Rough figures, taken from calculations and perturbed at random.

Approximate r2SCAN | the (v_O–Si_Sc) defect complex in cubic Sc₂O₃ (Ia3̄, no. 206) | lowest energy found relative to the nearest pair (charge +3, 4.17 Å apart) | 1.1 eV
Property: lowest energy found relative to the nearest pair (charge 0, 4.73 Å apart); system: the (Na_Sr–F_O) defect complex in antiferrodistortive SrTiO₃ (remark: sensitive to the host's soft mode; the perfect host can distort, which the reference lacks); approximate r2SCAN value: 0.11 eV.
Approximate r2SCAN predicts the lowest energy found relative to the nearest pair (charge +1, 5.45 Å apart) for the (Sn_Si–As_Si) defect complex in diamond cubic Si to be about -0.09 eV.
Q: What is the approximate r2SCAN lowest energy found relative to the nearest pair (charge -1, 4.98 Å apart) for F on O's site next to Mg on Hf's site in monoclinic HfO2 (P21/c)? A: 0.71 eV.
In the case of the (S_N–Ge_Ga) defect complex in wurtzite GaN, the lowest energy found relative to the nearest pair (charge +2, 3.23 Å apart) from approximate r2SCAN is -0.10 eV.
Turning to the (Ge_C–Be_C) defect complex in diamond (C), the approximate r2SCAN lowest energy found relative to the nearest pair (charge -2, 2.95 Å apart) amounts to about -1.65 eV.
With the approximate r2SCAN functional, the lowest energy found relative to the nearest pair (charge 0, 4.71 Å apart) for the (Bi_Ge–B_Ge) defect complex in diamond-cubic Ge works out to about 0.13 eV.
Turning to C on N's site next to Hf on Al's site in wurtzite AlN (P63mc), the approximate r2SCAN lowest energy found relative to the nearest pair (charge 0, 3.64 Å apart) amounts to 0.3 eV.
